None of the values below was calculated or measured; each is a machine-learned estimate of what the named method would yield. Some random noise has been added.

Next is the complex formed by a tellurium-for-sulfur substitution and gold in an interstitial position in 2H-tungsten(IV) sulfide, where ML-predicted HSE06 puts the binding energy (positive if they attract) (between neutral defects) at about 0.1 eV.
Turning to a complex of one vacancy and two B and one Se on adjoining lattice sites in diamond-cubic Ge (Fd-3m), the ML-predicted HSE06 total binding energy (energy released on assembling the neutral cluster from isolated neutral defects) amounts to about 2.83 eV.
We consider an overlayer of Co (0001) on rutile-type TiO2 (101) with 1/2 ML of carbon at the buried interface (remark: this method failed a lab check: a work of adhesion's change between two substrates), for which the ML-predicted r2SCAN+rVV10 relaxed separation work (lower of the values for leaving the impurity on the film or on the substrate) is 0.85 J/m^2.
For a pair made of hydrogen at an interstitial site and molybdenum at an interstitial site in zinc-blende AlAs, the binding energy of the complex (neutral defects, > 0 is attractive) expected from ML-predicted HSE06 is about 1.6 eV.
Based on ML-predicted r2SCAN, the segregation energy (best interface site versus semiconductor bulk, negative values favour pile-up) for interstitial platinum sitting between the Os (hcp) film and the Si (100) surface (remark: an idealized interface) is estimated at -2.2 eV.
For interstitial nitrogen at the Ge (110) face beneath a layer of Fe (remark: an idealized interface), we find the ML-predicted r2SCAN segregation energy (energy change on moving the dopant from inside the semiconductor to its most stable interface site) to be -3.0 eV.
For the binding energy Eb (positive = bound) for neutral defects for the scandium-boron pair (Sc_i–B_Ge) in zinc-blende Si0.5Ge0.5 (ordered alloy structure), the ML-predicted HSE06 value is 1.6 eV.
At the ML-predicted HSE06 level, the binding energy of the complex (energy cost of separating the pair) for neutral pair from neutral constituents for Mn on Ce's site next to interstitial O in ceria (CeO2) (Fm-3m) is 1.92 eV.
